Rough figures, taken from calculations and perturbed at random

approximate DFT-HSE06 predicts that the Ti-Sc pair (Ti_Hf–Sc_Hf) in HfO2 (Pca21) (remark: some electrons of Sc_Hf–Ti_Hf(-6) may be the host's own; Sc_Hf–Ti_Hf(-6) may not be converged) has a (−6/−3) defect level above the top of the valence band of 6.35 eV.
approximate DFT-HSE06 predicts that the vacancy-Be pair (V_N–Be_Al) in wurtzite AlN (P63mc) has a (−1/0) defect level above the top of the valence band of 4.81 eV.
approximate DFT-HSE06 gives the Ti-La pair (Ti_Al–La_Al) in α-Al2O3 (R-3c) a (+1/+2) defect level above the top of the valence band of 0.44 eV.
approximate DFT-HSE06 predicts that Be on Ga's site next to Ga on As's site in zinc-blende GaAs (F-43m) has a (−2/−1) defect level above the top of the valence band of 1.09 eV.